- trigonal Ni₁₅NbSi₂₄ (P3m1): ML-r²SCAN lowest bulk plasmon energy 20.4 eV
- tetragonal SiGeIrPd (P4/mmm): ML-r²SCAN lowest bulk plasmon energy 19.9 eV
- orthorhombic ScPd₃Se (Pmc2₁): ML-r²SCAN lowest bulk plasmon energy 12.5 eV
- cubic GaPtPdTi (F4̄3m): ML-r²SCAN lowest bulk plasmon energy 13.7 eV